Learned estimates of DFT results for possibly hypothetical materials

With ML-r²SCAN, we obtain for the amorphous SiO$_2$/HfO$_2$ interface modified by an oxide layer of 50 at.% Ta and 50 at.% Nb on a cation basis (remark: a learned potential made the glass; this method failed a lab check; the HfO2 is largely crystalline) a threshold voltage shift of -0.22 V. Calculations on a neutral H vacancy in C12H18O4 (Cc) (H-rich) with ML-r²SCAN yield an energy of formation of 1.6 eV. Calculations on ZrAg$_2$Te$_3$ (No. 12) with ML-r²SCAN yield a static dielectric constant of 21. Calculations on a neutral vacant P site in Be$_3$Sb$_2$P$_4$ (No. 164) (P-rich growth conditions) with ML-r²SCAN yield an energy of formation of 1.6 eV. With ML-r2SCAN, quasi-harmonic to first order, we obtain for Mg3ZnGa (C2/m) a r²SCAN orientation-averaged coefficient of linear thermal expansion at 300 K of 21 ×10⁻⁶ K⁻¹. With ML-r2SCAN with HSE06's shift, we obtain for amorphous Si$_{0.79}$Ca$_{0.21}$O$_{1.462}$N$_{0.218}$ (remark: a learned potential made the glass; this method failed a lab check) an estimated band gap energy by the Tauc method of 6.0 eV. Calculations on Al$_3$MgNaCl$_{12}$ (No. 14) with ML-r²SCAN (remark: without LO-TO splitting) yield a highest phonon wavenumber at q = 0 (without LO–TO splitting) of 558 1/cm. Calculations on C$_7$H$_6$N$_2$S$_3$ (No. 14) with ML-HSE06 yield an estimated energy gap of 2.7 eV. With ML-DD-RSH-CAM, we obtain for As-site C in AuAsO$_4$ (No. 15) (remark: further charges may be stable) a (0/-) acceptor level above the valence band of 2.9 eV. Calculations on Rb$_2$BiSO$_4$F$_3$ (No. 14) with ML-r2SCAN+U yield an E$_f$ of -2.3 eV/atom. Calculations on 1L-WSi$_2$N$_4$ contacted by Pb (111) with ML-r2SCAN+rVV10 with HSE06 band edges (remark: this method failed a lab check) yield a Schottky barrier Φ$_n$ of 0.6 eV. With ML-r2SCAN+rVV10 with HSE06 band edges, we obtain for monolayer PbI2 on RuAl(110) (remark: this method failed a lab check) a Schottky barrier Φ$_n$ of 0.7 eV. Calculations on amorphous W$_{0.56}$Ta$_{0.36}$Y$_{0.08}$O$_{1.583}$N$_{0.745}$ with ML-r²SCAN (remark: a learned potential made the glass) yield a static relative permittivity of 18. Calculations on amorphous Ge$_{20}$Te$_{43}$Se$_{37}$ (at.%) with ML-r2SCAN+rVV10 (remark: a learned potential made the glass) yield a ΔE$_f$ of 0.0 eV/atom. With ML-r²SCAN, we obtain for CuOsMo (No. 62) a G-modulus of 105 GPa. Calculations on I4/mmm Ba2SnO4(001) on P42/mnm SnO2(100) with ML-r2SCAN+rVV10 (remark: this method failed a lab check) yield a work of interfacial separation of 0.5 J/m2.